ML-r2SCAN meta-GGA predicts that YSc2Rh [R3m, no. 160] has an intraband plasma frequency of 2.3 eV.

ML-r2SCAN+U and HSE06 predicts that Ba2FeSbO6 [Fm-3m, no. 225] has an εs of 24.

ML-r2SCAN meta-GGA gives SrYRbS3 [Cmcm, no. 63] a CBM effective mass of 0.6 mₑ.

ML-r2SCAN meta-GGA gives the (310) Sc2ThO4 surface [Cmcm, no. 63] a r2SCAN-calculated adsorption energy E_ads for H2O of -1.2 eV.

ML-HSE06 hybrid DFT gives ZrPo2O6 [Aea2, no. 41] an εs of 45.

ML-r2SCAN+rVV10 gives a-Te-Sb-H (29 at.% Sb and 14 at.% H, balance Te) (remark: a learned potential made the glass) a mass density of 5.6 g/cm3.

ML-r2SCAN+rVV10 predicts that Rh2InSi [Fm-3m, no. 225] has an E_form of -0.5 eV per atom.

ML-r2SCAN meta-GGA predicts that Li4MgAlSe4 [P21/m, no. 11] has an electronic contribution to the dielectric constant from r2SCAN of 4.7.

ML-r2SCAN with hybrid band edges predicts that an Y0.6Zn0.4O1.3/Si gate stack (remark: a learned potential made the glass; this method failed a lab check) has a conduction band step from the semiconductor to the insulator of 0.8 eV.

ML-r2SCAN meta-GGA gives Ca2Ag4InAs3 [P-4m2, no. 115] an incompressibility of 67 GPa.

ML-r2SCAN+rVV10 gives IrMg6 [Cmcm, no. 63] an incompressibility of 57 GPa.

ML-r2SCAN+rVV10 with HSE06 band edges predicts that a Se interstitial defect in ordered CdGeAs1.5P0.5 [C2, no. 5] (in the growth that favours it most) (remark: further charges may be stable) has a formation energy (EF = Eg/2) of 2.5 eV.

ML-r2SCAN meta-GGA gives Os3Ti in contact with SiO2 (remark: a learned potential made the glass) an unrelaxed W_sep of 1.7 J/m2.

ML-r2SCAN+rVV10 predicts that a-Te-In-P (35 at.% In and 11 at.% P, balance Te) (remark: a learned potential made the glass) has a mass density of 5.5 g/cm3.

ML-r2SCAN+U gives the (101) CsMg2Cr2F11 surface [I4/mmm, no. 139] (from the bulk band edges) a VBM depth below vacuum of 7.0 eV.

ML-r2SCAN+rVV10 gives tetragonal CuGaS2(101) with a cubic ScPtSb(110) overlayer, coincidence cell 2 (remark: this method failed a lab check) a work of separation (WoS) of 1.2 J/m2.